Estimated by a model fitted to DFT

compound & method & remark & work of separation [J/m2] \\
\hline
Pnma Co2Si(101) on P63/mmc BN(0001) & estimated r2SCAN+rVV10 & this method failed a lab check: work of separation & 0.81 \\
Cr3C2(101)/PtSb(10-10) & estimated r2SCAN+rVV10 & - & 2.01 \\
PdHg(110)/MoN(10-11) & estimated r2SCAN+rVV10 & - & 2.22 \\
Fm-3m TaN(100) on Pm-3m LuPd(100) & estimated r2SCAN+rVV10 & - & 2.8 \\